Estimates from a network trained on simulations:

We ran ML-r²SCAN+rVV10 shifted to the HSE06 gap on C4H8BF4P5 (space group P-1, triclinic) and found that its long-wavelength refractive-index anisotropy is 0.105.